## LaAl0.5Y0.5O3/SrHfO3 on SrZr0.75Hf0.25O3(001)
an ML model of a dielectric-dependent hybrid + SOC results
remark: this method failed a lab check
valence-band offset (LaAl$_{0.5}$Y$_{0.5}$O$_{3}$ minus SrHfO$_{3}$): 0.5 eV

## BiGa$_{0.75}$Sc$_{0.25}$O$_{3}$/BaTiO$_{3}$ heterostructure, coherently strained to (001)-oriented KNb$_{0.5}$Sb$_{0.5}$O$_{3}$
an ML model of a dielectric-dependent hybrid + SOC results
remark: this method failed a lab check
valence-band offset (BiGa$_{0.75}$Sc$_{0.25}$O$_{3}$ minus BaTiO$_{3}$): 0.6 eV